Estimated by a model fitted to DFT

With ML-predicted r²SCAN+rVV10, we obtain for a film of Hf3Te2(001) on FePt(100) a work of separation per unit area of 1.44 J m⁻².
With ML-predicted r²SCAN+rVV10, we obtain for a film of TiB2(0001) on SrF2(111) (remark: this method failed a lab check: work of separation) a work of separation per unit area of 0.89 J m⁻².
Calculations on a film of Ag(111) on Cu2CdGeSe4(001) with ML-predicted r²SCAN+rVV10 (remark: this method failed a lab check: work of separation) yield a work of separation per unit area of 0.86 J m⁻².
Calculations on a film of VB2(10-12) on LaCuOSe(100) with ML-predicted r²SCAN+rVV10 (remark: this method failed a lab check: work of separation) yield a work of separation per unit area of 1.74 J m⁻².